Estimates, from a fitted model

Table. ML-estimated average volume per atom [Å³].
Pt₃Si: 14.4
Y₂SiCu₂O₇: 12.0
Sm₃P₁₃Pd₄: 18.2
LiCeV₄O₁₂: 13.4
LiTbCu₂Ir₄S₁₀: 17.6
Sb₅Hg₆I₇: 35
Ru₃Pd₈: 14.4
KSr(NO2)3: 14.5
BeP₂: 16.0
Sr₃HoB₃O₉: 12.9
Al2Ni: 14.6
NdCu₅In: 15.9
P₂Pd₅: 14.4
Lu₂Sr₂O₅: 15.2
Cs₃MnGe₂O₇ (C2/c): 19.2
ZnGeF₆: 12.1